amorphous hafnium lutetium oxide (Lu/(Hf+Lu) = 0.16) by ML-r2SCAN+rVV10 (remark: a learned potential made the glass) -> Young's modulus E 146 GPa
amorphous Hf oxynitride with 75% N by ML-r2SCAN+rVV10 (remark: a learned potential made the glass) -> Young's modulus E 172 GPa
a-Si-Y-Al-O-N (cation ratio Si:Y:Al = 72:21:7, N/(N+O) = 0.31) by ML-r2SCAN+rVV10 (remark: a learned potential made the glass) -> Young's modulus E 121 GPa
Fe–Hf–Co–B metallic glass (40 at.% Fe, 19 at.% Hf, 15 at.% Co and 26 at.% B) by ML-r²SCAN (remark: a learned potential made the glass; the modulus is about 15% above a fully relaxed glass's) -> Young's modulus E 169 GPa
a-Y–B–H (27 at.% Y, 66 at.% B and 7 at.% H, 2.696 g/cc) by ML-r2SCAN+rVV10 (remark: a learned potential made the glass) -> Young's modulus E 214 GPa
amorphous Sb25As17Se40Te18 by ML-r2SCAN+rVV10 (remark: a learned potential made the glass) -> Young's modulus E 18.7 GPa
amorphous Ga20Al18S62 by ML-r2SCAN+rVV10 (remark: a learned potential made the glass) -> Young's modulus E 42.2 GPa
amorphous Si81Sr19 oxide by ML-r2SCAN+rVV10 (remark: a learned potential made the glass) -> Young's modulus E 62 GPa